{"compound": "amorphous Ga9Se82S9", "method": "ML-r²SCAN+D3", "remark": "a learned potential made the glass", "form. energy [eV atom⁻¹]": -0.04}
{"compound": "Ge6Se94 glass (at.%)", "method": "ML-r²SCAN+D3", "remark": "a learned potential made the glass", "form. energy [eV atom⁻¹]": 0.05}
{"compound": "Y0.39Si0.37Sr0.24O1.32N0.16 glass", "method": "ML-DFT-r2SCAN", "remark": "a learned potential made the glass", "form. energy [eV atom⁻¹]": -3.17}
{"compound": "SiO2–La2O3–TiO2–Y2O3 glass (57.1 mol% SiO2, 19.9 mol% La2O3, 18.6 mol% TiO2, 4.3 mol% Y2O3)", "method": "ML-DFT-r2SCAN", "remark": "a learned potential made the glass", "form. energy [eV atom⁻¹]": -3.31}
{"compound": "amorphous Ta49Si42Y9 oxide", "method": "ML-DFT-r2SCAN", "remark": "a learned potential made the glass", "form. energy [eV atom⁻¹]": -3.01}
{"compound": "Ge14Si7Sb7Se26S46 glass (at.%)", "method": "ML-r²SCAN+D3", "remark": "a learned potential made the glass", "form. energy [eV atom⁻¹]": -0.25}
{"compound": "Ge26As15S59 glass (at.%)", "method": "ML-r²SCAN+D3", "remark": "a learned potential made the glass", "form. energy [eV atom⁻¹]": -0.20}
{"compound": "Si3As10Sb19Se68 glass (at.%)", "method": "ML-r²SCAN+D3", "remark": "a learned potential made the glass", "form. energy [eV atom⁻¹]": -0.11}
{"compound": "SrO–SiO2–Ta2O5 glass (54.6 mol% SrO, 36.1 mol% SiO2, 9.3 mol% Ta2O5)", "method": "ML-DFT-r2SCAN", "remark": "a learned potential made the glass", "form. energy [eV atom⁻¹]": -3.17}
{"compound": "Ge19Si17Te25Se39 glass (at.%)", "method": "ML-r²SCAN+D3", "remark": "a learned potential made the glass", "form. energy [eV atom⁻¹]": -0.16}
{"compound": "Ga5Ge17As36S42 glass (at.%)", "method": "ML-r²SCAN+D3", "remark": "a learned potential made the glass", "form. energy [eV atom⁻¹]": -0.14}
{"compound": "amorphous S67Y33 oxynitride with 26% N", "method": "ML-DFT-r2SCAN", "remark": "a learned potential made the glass", "form. energy [eV atom⁻¹]": -2.24}
{"compound": "Si0.94La0.06O1.69N0.19 glass", "method": "ML-DFT-r2SCAN", "remark": "a learned potential made the glass", "form. energy [eV atom⁻¹]": -2.73}
{"compound": "Sr0.55Si0.38Sc0.07O1.31N0.07 glass", "method": "ML-DFT-r2SCAN", "remark": "a learned potential made the glass", "form. energy [eV atom⁻¹]": -3.13}
{"compound": "Ta2O5–SiO2 glass (39.9 mol% Ta2O5, 60.1 mol% SiO2)", "method": "ML-DFT-r2SCAN", "remark": "a learned potential made the glass", "form. energy [eV atom⁻¹]": -2.93}
{"compound": "Mg0.72Si0.28O0.653N0.418 glass", "method": "ML-DFT-r2SCAN", "remark": "a learned potential made the glass", "form. energy [eV atom⁻¹]": -2.11}